## Ti2Pd on GaSb(110)
ML-r2SCAN with HSE06 band edges results
remark: this method failed a lab check
ΦBn: 0.26 eV

## La₂InC (space group P6₃/mmc, No. 194), (0001) facet
ML-r2SCAN+rVV10 results
surface energy per unit area: 0.75 J m-2